Machine-learning estimates, not calculations

{"compound": "ZrRh₃(111) [Pm3̄m]/W₅Si₃(101) [I4/mcm]", "method": "ML-estimated r2SCAN+rVV10", "work of separation [J/m²]": 4.78}
{"compound": "LuPd(110) [Pm3̄m]/CdAs₂O₆(101̄0) [P3̄1m]", "method": "ML-estimated r2SCAN+rVV10", "remark": "this method failed a lab check: work of separation", "work of separation [J/m²]": 4.44}
{"compound": "Fm-3m YB12(110) on Fm-3m CoSi2(110)", "method": "ML-estimated r2SCAN+rVV10", "work of separation [J/m²]": 3.97}
{"compound": "LaCd(111) [Pm3̄m]/Cr₃Si(111) [Pm3̄n]", "method": "ML-estimated r2SCAN+rVV10", "work of separation [J/m²]": 2.93}
{"compound": "ErMg(100) [Pm3̄m]/RbAlF₄(100) [P4/mbm]", "method": "ML-estimated r2SCAN+rVV10", "remark": "this method failed a lab check: work of separation", "work of separation [J/m²]": 1.01}
{"compound": "Ta₂N(0001) [P3̄1m]/RuO₂(101) [P4₂/mnm]", "method": "ML-estimated r2SCAN+rVV10", "work of separation [J/m²]": 5.78}
{"compound": "LaGa₂(101̄2) [P6/mmm]/TbZn(111) [Pm3̄m]", "method": "ML-estimated r2SCAN+rVV10", "work of separation [J/m²]": 2.37}
{"compound": "Zr₅Al₃C(101̄0) [P6₃/mcm]/SnSe(010) [Cmcm]", "method": "ML-estimated r2SCAN+rVV10", "remark": "this method failed a lab check: work of separation", "work of separation [J/m²]": 1.47}
{"compound": "Ca₂PI(101̄4) [R3̄m]/Cu₂O(110) [Pn3̄m]", "method": "ML-estimated r2SCAN+rVV10", "work of separation [J/m²]": 1.62}
{"compound": "Pm-3m TbHg(100) on I4/mcm Ta5Si3(211)", "method": "ML-estimated r2SCAN+rVV10", "work of separation [J/m²]": 3.33}
{"compound": "Ta₅B₆(111) [Cmmm]/LaOF(001) [P4/nmm]", "method": "ML-estimated r2SCAN+rVV10", "remark": "this method failed a lab check: work of separation", "work of separation [J/m²]": 1.46}
{"compound": "V₈N(100) [P4₂/mnm]/SrS(100) [Fm3̄m]", "method": "ML-estimated r2SCAN+rVV10", "remark": "this method failed a lab check: work of separation", "work of separation [J/m²]": 1.4}
{"compound": "Sn(100) on Mo-ended Mo3Si(110) (A15 structure)", "method": "ML-estimated r2SCAN+rVV10", "remark": "this method has passed no lab check, and failed one on pairs that react", "work of separation [J/m²]": 3.09}
{"compound": "GaAs(111)B [F4̄3m]/PbBr₂(001) [Pnma]", "method": "ML-estimated r2SCAN+rVV10", "work of separation [J/m²]": 0.32}
{"compound": "MnSb(101̄1) [P6₃/mmc]/RbSmO₂(0001) [R3̄m]", "method": "ML-estimated r2SCAN+rVV10", "remark": "this method failed a lab check: work of separation", "work of separation [J/m²]": 0.54}
{"compound": "Cr₅B₃(101) [I4/mcm]/Cu₂WS₄(001) [I4̄2m]", "method": "ML-estimated r2SCAN+rVV10", "remark": "this method failed a lab check: work of separation", "work of separation [J/m²]": 2.02}
{"compound": "PrCd(100) [Pm3̄m]/ScGe₂(021) [Cmcm]", "method": "ML-estimated r2SCAN+rVV10", "work of separation [J/m²]": 2.55}
{"compound": "TaB(010) [Cmcm]/Tb₂O₂Te(101) [I4/mmm]", "method": "ML-estimated r2SCAN+rVV10", "remark": "this method failed a lab check: work of separation", "work of separation [J/m²]": 2.25}
{"compound": "TiN(100) [Fm3̄m]/AlTi₄N₃(0001) [P6₃/mmc]", "method": "ML-estimated r2SCAN+rVV10", "work of separation [J/m²]": 3.15}
{"compound": "Mo₅Si₃(100) [I4/mcm]/CaO(100) [Fm3̄m]", "method": "ML-estimated r2SCAN+rVV10", "remark": "this method failed a lab check: work of separation", "work of separation [J/m²]": 1.78}
{"compound": "Al(111) [Fm3̄m]/PtTe₂(0001) [P3̄m1]", "method": "ML-estimated r2SCAN+rVV10", "work of separation [J/m²]": 0.75}
{"compound": "Fm-3m TiC(100) on I4/m Ta4N5(001)", "method": "ML-estimated r2SCAN+rVV10", "work of separation [J/m²]": 4.42}
{"compound": "PtIn₂(111) [Fm3̄m]/RhTe(101̄1) [P6₃/mmc]", "method": "ML-estimated r2SCAN+rVV10", "work of separation [J/m²]": 1.68}
{"compound": "Na(110) [Im3̄m]/BaTiO₃(110) [P4mm]", "method": "ML-estimated r2SCAN+rVV10", "remark": "this method failed a lab check: work of separation", "work of separation [J/m²]": 1.01}
{"compound": "Pm-3n Mo3Si(110) on Pm-3m MgPd(100)", "method": "ML-estimated r2SCAN+rVV10", "work of separation [J/m²]": 3.88}
{"compound": "TbHg(110) [Pm3̄m]/Cu₃Au(100) [Pm3̄m]", "method": "ML-estimated r2SCAN+rVV10", "work of separation [J/m²]": 2.76}
{"compound": "Pt(111) bonded to LaInO₃(100)", "method": "ML-estimated r2SCAN+rVV10", "remark": "this method failed a lab check: a work of adhesion's change between two substrates", "work of separation [J/m²]": 1.76}
{"compound": "Fd-3m YRh2(100) on P6/mmm HfB2(11-20)", "method": "ML-estimated r2SCAN+rVV10", "work of separation [J/m²]": 4.4}
{"compound": "TeO₂(100) [P4₁2₁2]/RbHoO₂(101̄4) [R3̄m]", "method": "ML-estimated r2SCAN+rVV10", "work of separation [J/m²]": 0.96}
{"compound": "Pm(0001) [P6₃/mmc]/Pt₃Si(111̄) [C2/m]", "method": "ML-estimated r2SCAN+rVV10", "work of separation [J/m²]": 3.96}
{"compound": "TmAu(110) [Pm3̄m]/CaSe(100) [Fm3̄m]", "method": "ML-estimated r2SCAN+rVV10", "remark": "this method failed a lab check: work of separation", "work of separation [J/m²]": 0.84}
{"compound": "LaZn(100) [Pm3̄m]/MnIr(101) [P4/mmm]", "method": "ML-estimated r2SCAN+rVV10", "work of separation [J/m²]": 3.13}